Surrogate-model predictions

ML-HSE gives a vacancy of Hf next to interstitial Co in monoclinic HfO2 in P21/c a pair binding energy (V_Hf^- + Co_i^2+ -> (V_Hf-Co_i)^+, energy released on pairing) of 3.61 eV.